CuZn2KTe2O2(30-1) surface in C2; ML-r²SCAN+rVV10; surface energy σ 0.44 J/m2
InZr4N5 in C2/m; ML-r2SCAN; bulk modulus B 211 GPa
AlAs/Al0.5625Ga0.4375P on Al0.6875Ga0.3125As(001); ML-HSE06+SOC (remark: this method failed a lab check); VBM of the first layer relative to the second layer 0.05 eV
Hg0.4375Cd0.5625Te/Hg0.625Zn0.375Te heterostructure, strained to Hg0.625Zn0.375Te (001); ML-HSE06+SOC (remark: this method failed a lab check); VBM of the first layer relative to the second layer -0.04 eV
SrVO3 contact on silicon(100), with Y segregated at the interface; ML-r²SCAN with HSE06 band edges (remark: this method failed a lab check); n-type SBH 0.36 eV
film of TiIr3(110) (Pm-3m) on zirconia(111) (P21/c); ML-r²SCAN+rVV10 with HSE06 band edges (remark: this method failed a lab check); n-type SBH 1.56 eV
Ge2Lu10Pt3Al2Si7O42 in P-3m1; ML-HSE06; estimated bandgap 4.39 eV
Sr2Al4Si5O18 in Cccm, point defect B_Si; ML-r²SCAN with HSE06 band edges (remark: further charges may be stable); (0/−1) CTL above the VBM 2.49 eV
bcc cobalt, dilute Si solute; ML-r2SCAN; enthalpy of dissolution of the solute from its elemental form -1.18 eV
BiRhSe in P213, F on Se's site; ML-HSE06 (remark: further charges may be stable); (+1/0) CTL above the VBM 0.68 eV
CaMg30BeO32 in P4/mmm; ML-HSE06; estimated bandgap 6.59 eV
K2NaBiCl6 in R3; ML-r²SCAN+rVV10; valence-band hole effective mass 8.6 m_e
Hg0.1875Cd0.8125Se/Hg0.125Cd0.25Mg0.625Te heterostructure, strained to InP (001); ML-HSE06+SOC (remark: this method failed a lab check); CBM of the second layer relative to the first layer 1.26 eV
niobium iron antimonide (110) (F-43m)/silicon(100) (Fd-3m) stack, fit 3; ML-r²SCAN+rVV10 (remark: this method failed a lab check); ideal work of separation (W_sep) 2.66 J/m2
Sc4Au8Ga3Ge in R-3m; ML-r2SCAN; unscreened plasma frequency 4.39 eV
Ta2BBi2 in R-3m, (0001) surface; ML-r²SCAN+rVV10; work function φ 4.14 eV
In0.4375Ga0.5625As0.0625P0.9375/Hg0.3125Zn0.375Mg0.3125S0.6875Se0.3125 heterostructure, strained to GaAs (001); ML-HSE06+SOC (remark: this method failed a lab check); CBM of the second layer relative to the first layer -0.56 eV
Pd in Fm-3m, dilute Nb solute; ML-r2SCAN; enthalpy of dissolution of the solute from its elemental form -2.61 eV
Ga10As16Se74 glass; ML-r²SCAN+rVV10 (remark: a learned potential made the glass); mass density 4.42 g/cm³
Ca2InNbO6 in I4mm; ML-r2SCAN; estimated bandgap 3.34 eV
MoCoAl in F-43m; ML-r2SCAN; estimated bandgap 0.08 eV
KAlGe3O8 in Cm, point defect Ge_O; ML-DD-RSH-CAM (remark: further charges may be stable); (+1/0) CTL above the VBM 4.86 eV
(TiO2)0.608(HfO2)0.287(Y2O3)0.105 glass; ML-r²SCAN+rVV10 (remark: a learned potential made the glass); mass density 5.75 g/cm³
Ca2Bi2O7 in Imma, Bi and Ca on each other's sites, charge: 0; ML-r2SCAN; ΔE for site exchange of a nearby atom pair 2.17 eV
C6H4BrNO3 in P21/c, point defect Va_H⁰, H-rich; ML-r²SCAN+rVV10; formation energy 1.84 eV
In2O3 (indium oxide) in P-421c, (101) surface plane; ML-r2SCAN; IP 6.52 eV
crystalline HfNbN2 deposited on a-HfO2; ML-r2SCAN (remark: a learned potential made the glass; this method failed a lab check); Φm,eff 4.34 eV
Rh3PdZn4 in I4/mmm; ML-r2SCAN; bulk modulus B 187 GPa
nickel(100)/1L-GeS; ML-r²SCAN+rVV10; energy per unit area to separate the interface into unrelaxed slabs 3.51 J/m2
Ca3O2F2 in P21/c; ML-HSE06; optical dielectric constant 2.69
ScPt contact on zinc oxide (0001); ML-r2SCAN; areal energy density of the interface -3.50 J/m2
molybdenum(110)/1L-ZrS2; ML-r²SCAN+rVV10; energy per unit area to separate the interface into unrelaxed slabs 2.50 J/m2